Properties predicted by machine learning for materials that may not exist (not first-principles results):

When Y6Cu5Zn (space group Immm, #71) is calculated with ML-DFT (r2SCAN), the Drude plasma energy ħΩ_p is 4.21 eV. When Ta6Mn5Nb8Co3Rh10 (space group P-4m2, #115) is calculated with ML-DFT (r2SCAN), the Drude plasma energy ħΩ_p is 2.72 eV. We ran ML-DFT (r2SCAN) on MgHf2Ni9 (space group P4/mmm) and found that its Drude plasma energy ħΩ_p is 3.08 eV. We ran ML-DFT (r2SCAN) on La3Te (space group Cmcm, #63) and found that its Drude plasma energy ħΩ_p is 2.41 eV. When Pt2Ag5 (space group C2/m, #12) is calculated with ML-DFT (r2SCAN), the Drude plasma energy ħΩ_p is 5.93 eV. When GaNiOsPbS3O3 (space group Pmm2, #25) is calculated with ML-DFT (r2SCAN), the Drude plasma energy ħΩ_p is 1.46 eV. When CaAgAu2As2 (space group P-3m1) is calculated with ML-DFT (r2SCAN), the Drude plasma energy ħΩ_p is 4.13 eV. We ran ML-DFT (r2SCAN) on Ti2Zn3Ga4Ni18Pt (space group P-43n, #218) and found that its Drude plasma energy ħΩ_p is 2.36 eV. We ran ML-DFT (r2SCAN) on NiPt2Te4 (space group C2/m) and found that its Drude plasma energy ħΩ_p is 3.78 eV. We ran ML-DFT (r2SCAN) on Y3ScZn3Fe (space group P4/mmm, #123) and found that its Drude plasma energy ħΩ_p is 3.56 eV. We ran ML-DFT (r2SCAN) on Mg8Ag2Al (space group Imm2) and found that its Drude plasma energy ħΩ_p is 5.52 eV. We ran ML-DFT (r2SCAN) on MgScPd2Li2 (space group P-3m1, #164) and found that its Drude plasma energy ħΩ_p is 5.17 eV. When Mg4Zr2In3Sn9 (space group P3, #143) is calculated with ML-DFT (r2SCAN), the Drude plasma energy ħΩ_p is 3.68 eV. When La8Pr2Mg (space group C2/m) is calculated with ML-DFT (r2SCAN), the Drude plasma energy ħΩ_p is 2.37 eV. When ordered Ba0.6Sr0.4 (space group P63/mmc, #194) is calculated with ML-DFT (r2SCAN), the Drude plasma energy ħΩ_p is 1.12 eV. We ran ML-DFT (r2SCAN) on YbAu2Ga (space group P21/m, #11) and found that its Drude plasma energy ħΩ_p is 3.84 eV. We ran ML-DFT (r2SCAN) on La2NiSi2 (space group C2/m, #12) and found that its Drude plasma energy ħΩ_p is 2.02 eV. When Al3In4Cu4RhAu4 (space group R3m) is calculated with ML-DFT (r2SCAN), the Drude plasma energy ħΩ_p is 6.35 eV. We ran ML-DFT (r2SCAN) on Mn3Fe (space group Immm, #71) and found that its Drude plasma energy ħΩ_p is 3.00 eV. We ran ML-DFT (r2SCAN) on Sr2GaGe6 (space group C2/m, #12) and found that its Drude plasma energy ħΩ_p is 2.61 eV. We ran ML-DFT (r2SCAN) on CoSnSi2 (space group P21/c, #14) and found that its Drude plasma energy ħΩ_p is 3.07 eV. When AuSn4 (space group Ccce) is calculated with ML-r2SCAN, from the Fermi surface, the average plasma frequency ω_p is 5.32 eV. We ran ML-DFT (r2SCAN) on Ni8Bi5Pd12 (space group C2/m, #12) and found that its Drude plasma energy ħΩ_p is 2.89 eV. When Mn2ScThO (space group P4/mmm, #123) is calculated with ML-DFT (r2SCAN), the Drude plasma energy ħΩ_p is 3.06 eV. When BaPa2Ga9 (space group P6/mmm, #191) is calculated with ML-DFT (r2SCAN), the Drude plasma energy ħΩ_p is 3.41 eV. When ZrRh4In (space group F-43m, #216) is calculated with ML-DFT (r2SCAN), the Drude plasma energy ħΩ_p is 3.84 eV. When PdAgSb4 (space group P21/c, #14) is calculated with ML-DFT (r2SCAN), the Drude plasma energy ħΩ_p is 4.07 eV. When zirconium silicon telluride (ZrSiTe) (space group P4/nmm, #129) is calculated with ML-DFT (r2SCAN), the r2SCAN plasma frequency is 3.44 eV. When Sn2NS (space group R-3m, #166) is calculated with ML-r2SCAN+rVV10, the Drude plasma energy ħΩ_p is 5.14 eV. We ran ML-r2SCAN+rVV10 on Ca4GaBi4 (space group R-3, #148) and found that its Drude plasma energy ħΩ_p is 2.05 eV. When HfSi (space group Pnma) is calculated with ML-DFT (r2SCAN), the r2SCAN plasma frequency is 2.91 eV. We ran ML-r2SCAN+rVV10 on ZnGaSbIr (space group R3) and found that its Drude plasma energy ħΩ_p is 3.85 eV.